Surrogate-model predictions

formula  space group  system  functional  migration barrier [eV]
corundum Al2O3  R-3c, No. 167  interstitial cobalt (Co_i) diffusion, q=0  ML-r²SCAN  1.75